Machine-learning estimates, not calculations

According to surrogate DFT-HSE06, nitrogen-site carbon next to interstitial manganese (C_N–Mn_i) in aluminum nitride (remark: shallow levels aren't counted) has a (3+/2+) level relative to the valence band maximum of 0.71 eV.
At the ML-predicted DFT-HSE06 level, aluminum-site gallium next to oxygen-site nitrogen (Ga_Al–N_O) in α-alumina (remark: shallow levels aren't counted) shows a (0/1-) level relative to the valence band maximum of 2.84 eV.